According to ML-r²SCAN, a Sc2Ta4Zn3C3(111) slab (No. 123) has a γ_surf of 2.2 J/m2.
According to ML-r²SCAN, a ThCo2Sn2(001) slab (No. 129) has a γ_surf of 1.2 J/m2.
At the ML-r2SCAN+U level, a RbKMnF6(110) slab (No. 216) shows a γ_surf of 0.2 J/m2.
According to ML-r2SCAN+rVV10, the (201) surface of Ti9SnO20 (C2/m) has a γ_surf of 1.1 J/m2.
At the ML-r2SCAN+rVV10 level, a DyEr2Zr2Ag3Sn4O18(1-10) slab (No. 2) shows a γ_surf of 1.4 J/m2.
At the ML-r²SCAN level, a Lu2SnSe(10-14) slab (No. 166) shows a γ_surf of 0.6 J/m2.
According to ML-r²SCAN, a Ta2MoC3(11-22) slab (No. 187) has a γ_surf of 2.9 J/m2.
According to ML-r2SCAN+D4, a GeSn2Te4(0001) slab (No. 160) has a γ_surf of 0.1 J/m2.